# A fitted model's guesses for materials that may not exist (not first-principles results)

We ran ML-r2SCAN+U on La3Ga3Cr2O12 (Ia-3d) and found that its pressure derivative of the band gap is 11 meV/GPa.

We ran ML-DFT-r2SCAN on Ag3VO2S2 (P21/c) and found that its pressure derivative of the band gap is -8 meV/GPa.

When SGeCl2 (P21/c) is calculated with ML-r2SCAN+rVV10, the pressure derivative of the band gap is -99 meV/GPa.

When ZrNb2Pd4Sb4 (I-42m) is calculated with ML-DFT-r2SCAN, the pressure derivative of the band gap is 5 meV/GPa.

When Li6Mg2ScCu6BiO15 (P21) is calculated with ML-DFT-r2SCAN, the pressure derivative of the band gap is 2 meV/GPa.

We ran ML-r2SCAN+U on ZnFe4F10 (R-3m) and found that its pressure derivative of the band gap is 17 meV/GPa.

We ran ML-r2SCAN+rVV10 on Al5As3Se3 (Pmm2) and found that its pressure derivative of the band gap is -40 meV/GPa.

When K2B12Pt2BrCl13 (P-1) is calculated with ML-r2SCAN+rVV10, the pressure derivative of the band gap is -44 meV/GPa.

We ran ML-r2SCAN+U on CaHgW2Cl2O10 (R3c) and found that its pressure derivative of the band gap is -43 meV/GPa.

When HgGaPSe (R3m) is calculated with ML-r2SCAN+rVV10, the pressure derivative of the band gap is 71 meV/GPa.

When Ag2CdGeSe2S2 (Fmm2) is calculated with ML-DFT-r2SCAN, the pressure derivative of the band gap is 39 meV/GPa.

When Ba2Si2Se7S2 (P-421m) is calculated with ML-r2SCAN+rVV10, the pressure derivative of the band gap is -22 meV/GPa.

When Ba3AlBi3 (Cmce) is calculated with ML-r2SCAN+rVV10, the pressure derivative of the band gap is -45 meV/GPa.

We ran ML-r2SCAN+rVV10 on BaAlAsSe4 (P21/m) and found that its pressure derivative of the band gap is -46 meV/GPa.

When Zr5H8N6O (P-1) is calculated with ML-r2SCAN+rVV10, the pressure derivative of the band gap is -14 meV/GPa.

When C12H24Cl2BaN6O7 (C2) is calculated with ML-r2SCAN+rVV10, the pressure derivative of the band gap is -20 meV/GPa.

We ran ML-r2SCAN+rVV10 on Ca15ZnCu2Te18 (Cc) and found that its pressure derivative of the band gap is -44 meV/GPa.

When Mg30NiCrO32 (P4/mmm) is calculated with ML-r2SCAN+U, the pressure derivative of the band gap is -10 meV/GPa.

We ran ML-DFT-r2SCAN on Si7B5C7 (Cm) and found that its pressure derivative of the band gap is -3 meV/GPa.

We ran ML-DFT-r2SCAN on Ba2GdZnGaO6 (R-3m) and found that its pressure derivative of the band gap is 36 meV/GPa.

We ran ML-DFT-r2SCAN on NaPb2LaSnSe5 (R3m) and found that its pressure derivative of the band gap is -42 meV/GPa.

When CuFeGaGeO6 (P2) is calculated with ML-r2SCAN+U, the pressure derivative of the band gap is -3 meV/GPa.